{"formula": "trigonal Sr3ZnTa2O9", "sg": "P-3m1", "xc": "ML-HSEsol", "estimated VBM–CBM gap [eV]": 5.0}
{"formula": "tetragonal PbAl2S4", "sg": "I422", "xc": "ML-HSE06+D3", "estimated VBM–CBM gap [eV]": 3.2}
{"formula": "monoclinic ZrPd2S3O15", "sg": "C2/c", "xc": "ML-DD-r²SCANH with spin-orbit coupling", "estimated VBM–CBM gap [eV]": 3.7}
{"formula": "cubic BaCa3Ag3Sn2Bi3", "sg": "F-43m", "xc": "ML-HSE06 hybrid DFT", "estimated VBM–CBM gap [eV]": 0.1}
{"formula": "monoclinic C14H19NO3", "sg": "P2_1", "xc": "ML-HSE06 hybrid DFT", "estimated VBM–CBM gap [eV]": 4.9}
{"formula": "orthorhombic NaAgSiCl6", "sg": "Pnn2", "xc": "ML-HSE06 hybrid DFT", "estimated VBM–CBM gap [eV]": 4.7}
{"formula": "triclinic C18H16N2O", "sg": "P-1", "xc": "ML-HSE06 hybrid DFT", "estimated VBM–CBM gap [eV]": 3.4}
{"formula": "RbAlO2", "sg": "Fd-3m", "xc": "ML-HSE06 hybrid DFT", "estimated VBM–CBM gap [eV]": 5.3}
{"formula": "rhombohedral LiIn2VO6", "sg": "R-3", "xc": "ML-HSE06 hybrid DFT", "estimated VBM–CBM gap [eV]": 3.3}
{"formula": "trigonal Ti2CSe2", "sg": "P-3m1", "xc": "ML-HSE06 hybrid DFT", "estimated VBM–CBM gap [eV]": 0.0}
{"formula": "Cd2Ge2As3P", "sg": "C2", "xc": "ML-G0W0 with spin-orbit coupling", "estimated VBM–CBM gap [eV]": 0.7}
{"formula": "monoclinic Li3GaB4O9", "sg": "P2_1/m", "xc": "ML-HSE06 hybrid DFT", "estimated VBM–CBM gap [eV]": 7.0}
{"formula": "monoclinic Ba2CaBeO4", "sg": "P2_1/m", "xc": "ML-HSE06 hybrid DFT", "estimated VBM–CBM gap [eV]": 4.2}
{"formula": "PuTiSb2O9", "sg": "Immm", "xc": "ML-HSE06 hybrid DFT", "estimated VBM–CBM gap [eV]": 2.9}
{"formula": "monoclinic Cs3Ba4Sr2I15", "sg": "Cc", "xc": "ML-HSE06 hybrid DFT", "estimated VBM–CBM gap [eV]": 4.6}
{"formula": "orthorhombic CaCdGe", "sg": "Pnma", "xc": "ML-HSE06 hybrid DFT", "estimated VBM–CBM gap [eV]": 0.0}